Approximate values from a learned model for possibly hypothetical materials (not calculations).

At the ML-DFT-r2SCAN level, amorphous Si–H (56 at.% Si and 44 at.% H, density 2.042 g/cm³) (remark: a learned potential made the glass) shows a static relative permittivity of 11.1. At the ML-DFT-r2SCAN level, amorphous Zn0.48Ge0.29Sn0.13In0.1O1.47 (remark: a learned potential made the glass) shows a static relative permittivity of 12.3. According to ML-DFT-r2SCAN, amorphous In0.87Te0.07La0.06O1.535 (remark: a learned potential made the glass) has a static relative permittivity of 17.0. At the ML-DFT-r2SCAN level, amorphous Sn0.42Mg0.3Al0.21Ga0.07O1.56 (remark: a learned potential made the glass) shows a static relative permittivity of 12.2. According to ML-DFT-r2SCAN, amorphous Al73Ga27 oxynitride with 26% N (remark: a learned potential made the glass) has a static relative permittivity of 9.9. At the ML-DFT-r2SCAN level, amorphous Ge5Se47Si4Te44 (remark: a learned potential made the glass) shows a static relative permittivity of 18.9. According to ML-DFT-r2SCAN, amorphous Si0.74N0.22B0.04 (density 2.387 g/cm³) (remark: a learned potential made the glass) has a static relative permittivity of 15.6. According to ML-DFT-r2SCAN, amorphous Co26H14Nb14Si46 (density 2.738 g/cm³) (remark: a learned potential made the glass) has a static relative permittivity of 17.8. According to ML-DFT-r2SCAN, amorphous LuHfOxNy (Lu:Hf = 76:24, O:N = 71:29) (remark: a learned potential made the glass) has a static relative permittivity of 18.6. According to ML-DFT-r2SCAN, amorphous Si69Ge23Mg8 oxide (remark: a learned potential made the glass) has a static relative permittivity of 4.68. According to ML-DFT-r2SCAN, amorphous Ca20Ge33Te47 (remark: a learned potential made the glass) has a static relative permittivity of 23.2. According to ML-DFT-r2SCAN, amorphous Si0.56B0.22Sr0.11Zr0.11O1.78 (remark: a learned potential made the glass) has a static relative permittivity of 6.05. At the ML-DFT-r2SCAN level, amorphous Ta0.59Zr0.32Ti0.09O2.295 (remark: a learned potential made the glass) shows a static relative permittivity of 20.7. According to ML-DFT-r2SCAN, amorphous Ge46As10Te20Se24 (remark: a learned potential made the glass) has a static relative permittivity of 23.1. At the ML-DFT-r2SCAN level, amorphous Si0.71N0.23C0.06 (density 2.615 g/cm³) (remark: a learned potential made the glass) shows a static relative permittivity of 15.8. According to ML-DFT-r2SCAN, amorphous Ag26As20Ga21Te33 (remark: a learned potential made the glass) has a static relative permittivity of 21.7. According to ML-DFT-r2SCAN, amorphous Si0.52Al0.37Zr0.11O1.815 (remark: a learned potential made the glass) has a static relative permittivity of 6.30. According to ML-DFT-r2SCAN, amorphous Ge0.42Si0.35Zn0.23O1.77 (remark: a learned potential made the glass) has a static relative permittivity of 6.40. According to ML-DFT-r2SCAN, amorphous SiTiZrOxNy (Si:Ti:Zr = 49:31:20, O:N = 72:28) (remark: a learned potential made the glass) has a static relative permittivity of 13.9. At the ML-DFT-r2SCAN level, amorphous Ge33Se14Si10Te43 (remark: a learned potential made the glass) shows a static relative permittivity of 19.0. At the ML-DFT-r2SCAN level, amorphous Hf0.44Si0.39Li0.17O1.745 (remark: a learned potential made the glass) shows a static relative permittivity of 10.2. At the ML-DFT-r2SCAN level, amorphous Zn60Sn24P16 oxide (remark: a learned potential made the glass) shows a static relative permittivity of 12.1. At the ML-DFT-r2SCAN level, amorphous SiCaYOxNy (Si:Ca:Y = 60:32:8, O:N = 91:9) (remark: a learned potential made the glass) shows a static relative permittivity of 8.6. According to ML-DFT-r2SCAN, amorphous Nb62Ti38 oxide (remark: a learned potential made the glass) has a static relative permittivity of 27.1.